Approximate values from a learned model:

Formula & Symmetry & Method & Remark & Result \\
\hline
rhombohedral Zn$_{3}$CaS$_{4}$ & R3m, no. 160 & ML-DFT-r2SCAN & - & electronic permittivity 4.96 \\
Si (001) covered by Hf$_{5}$Si$_{3}$, with interfacial In & - & ML-r2SCAN with HSE06 band edges & this method failed a lab check & electron barrier 0.35 eV \\
triclinic Y$_{4}$Zr$_{3}$O$_{12}$ & P1, no. 1 & ML-DFT-r2SCAN & - & electronic permittivity 4.25 \\
interface between Au (111) and lithiophosphate-structured Li$_{3}$PO$_{4}$ (110) & - & ML-r2SCAN+rVV10 with HSE06 band edges & - & electron barrier 5.44 eV \\
triclinic Na$_{2}$Ba$_{2}$Pb$_{7}$(P$_{4}$O$_{13}$)$_{2}$(P$_{2}$O$_{7}$)$_{2}$ & P$\bar{1}$, no. 2 & ML-DFT-r2SCAN & - & formation energy -2.36 eV per atom \\
TaMoN (001) on top of TlCl (100) & - & ML-r2SCAN+rVV10 with HSE06 band edges & this method failed a lab check & electron barrier -0.28 eV \\
LaSi on AlN(0001) & - & ML-r2SCAN with HSE06 band edges & this method failed a lab check & electron barrier 1.98 eV \\
amorphous Hf$_{0.9}$B$_{0.1}$O$_{1.95}$/4H-SiC stack & - & ML-r2SCAN with hybrid band edges & a learned potential made the glass; this method failed a lab check & electron barrier 1.00 eV \\
amorphous La77Al23 oxide & - & ML-r2SCAN+rVV10 & a learned potential made the glass & Young's modulus 83 GPa \\
monoclinic Pb$_{3}$Mn$_{2}$V$_{4}$O$_{14}$F$_{2}$ & C2/m, no. 12 & ML-r2SCAN+U & without LO-TO splitting & highest zone-center phonon frequency 944 cm⁻¹ \\
triclinic KBrO$_{2}$F$_{2}$ & P1, no. 1 & ML-DFT-r2SCAN & without LO-TO splitting & highest zone-center phonon frequency 907 cm⁻¹ \\
rhombohedral Sc$_{3}$Co$_{8}$Zn & R3m, no. 160 & ML-DFT-r2SCAN & - & estimated band gap 0.00 eV \\